# Values estimated by a neural network for real and hypothetical materials

ML-r²SCAN predicts that CuBaO3 (space group C2/m) has a bulk modulus of elasticity of 69 GPa.
ML-r²SCAN predicts that La8CoNi4Ge16Pd3 (space group Amm2) has a bulk modulus of elasticity of 97 GPa.
ML-r²SCAN predicts that TiCoMoGa (space group F-43m) has a bulk modulus of elasticity of 196 GPa.
ML-r²SCAN gives Bi3Zn3Ge2SbO14 (space group P321) a bulk modulus of elasticity of 98 GPa.
ML-r2SCAN+U gives Bi3W(PO4)4 (space group Pm) a bulk modulus of elasticity of 50 GPa.
ML-r²SCAN predicts that LaPtAu (space group C2/m) has a bulk modulus of elasticity of 97 GPa.
ML-r²SCAN gives TiAl2V2Au11 (space group Cmcm) a bulk modulus of elasticity of 143 GPa.
ML-r2SCAN+rVV10 predicts that BaLaPTe (space group R3m) has a bulk modulus of elasticity of 50 GPa.
ML-r²SCAN predicts that Zr3Sc4Ta3AsO22 (space group P2_1/c) has a bulk modulus of elasticity of 196 GPa.
ML-r²SCAN predicts that Co16Al15B (space group P6mm) has a bulk modulus of elasticity of 178 GPa.
ML-r²SCAN gives Cu2MgIn2S5 (space group Cm) a bulk modulus of elasticity of 69 GPa.
ML-r²SCAN predicts that BaMgGeO4 (space group Pbca) has a bulk modulus of elasticity of 73 GPa.
ML-r²SCAN predicts that La2SbO5 (space group Pnma) has a bulk modulus of elasticity of 107 GPa.
ML-r²SCAN predicts that BaSrAg2N2 (space group P-3m1) has a bulk modulus of elasticity of 68 GPa.
ML-r²SCAN gives CaMgZn11 (space group C2/m) a bulk modulus of elasticity of 75 GPa.
ML-r2SCAN+rVV10 predicts that Rb2PtSe2 (space group Immm) has a bulk modulus of elasticity of 33 GPa.